Machine-learning estimates for materials that may not exist (not first-principles results):

[ML-r2SCAN+rVV10] P6_3/mmc Lu (0001) with a Pm-3m LaMg (100) overlayer: contact potential difference Φ(LaMg) − Φ(Lu) = -0.85 eV
[ML-r2SCAN+rVV10] Fm-3m TaN (100) with a P2_13 RhSi (100) overlayer: contact potential difference Φ(RhSi) − Φ(TaN) = 1.51 eV
[ML-r2SCAN+rVV10] Pnma TiSi (001) with a Pmmn Cu3Al (100) overlayer: contact potential difference Φ(Cu3Al) − Φ(TiSi) = 0.94 eV
[ML-r2SCAN+rVV10] Fd-3m HfMo2 (111) with a P6_3/mmc Zr (0001) overlayer: contact potential difference Φ(Zr) − Φ(HfMo2) = -0.51 eV
[ML-r2SCAN+rVV10] P4/mmm CuAu (001) with a Cmcm Pd3Te2 (021) overlayer: contact potential difference Φ(Pd3Te2) − Φ(CuAu) = 0.51 eV
[ML-r2SCAN+rVV10] Fm-3m Pt(100) on Pnma Ir2Si(001): contact potential difference Φ(Pt) − Φ(Ir2Si) = 0.78 eV
[ML-r2SCAN+rVV10] Fm-3m TiN (100) with an I4_1md NbAs (001) overlayer, coincidence cell 2: contact potential difference Φ(NbAs) − Φ(TiN) = 1.29 eV
[ML-r2SCAN+rVV10] Pm-3m ThRh3(111) on P6/mmm YCo5(0001): contact potential difference Φ(ThRh3) − Φ(YCo5) = -0.72 eV